ML-r²SCAN with HSE06's shift predicts that CTeSe glass (atomic ratio C:Te:Se = 11:59:30) (remark: a learned potential made the glass; this method failed a lab check) has a predicted Tauc optical gap of 0.74 eV. ML-r²SCAN+rVV10 predicts that the PaBiS₄(130) surface in Pmc2₁, orthorhombic (from the bulk band edges) has an ionization potential (IP) of 6.01 eV. ML-r²SCAN gives Ti₂₉.₆Ga₄.₄O₆₅.₉ glass (remark: a learned potential made the glass) a static relative permittivity of 28.3. ML-r²SCAN with HSE06 band edges predicts that nitrogen at the oxygen position (NO) in LiAsO₂ in R3m, rhombohedral (remark: further charges may be stable) has a charge-state transition level (0/+1) referenced to the VBM of 0.65 eV. ML-r²SCAN predicts that Hf3Ga3Fe6NiPt in P-6 has a formation energy from the elements of -0.35 eV per atom. ML-r²SCAN+rVV10 with HSE06 band edges predicts that the In(101)/WSSe monolayer (S side down) contact (remark: this method failed a lab check) has an electron Schottky barrier of 0.25 eV. ML-r²SCAN predicts that Zr₂₃.₄Nb₇.₁La₁.₉O₆₇.₅ glass (remark: a learned potential made the glass) has a static relative permittivity of 24.2. ML-r²SCAN+rVV10 gives amorphous Si35Ta27Ti26Nb12 oxide (remark: a learned potential made the glass) a density ρ of 4.38 g cm⁻³.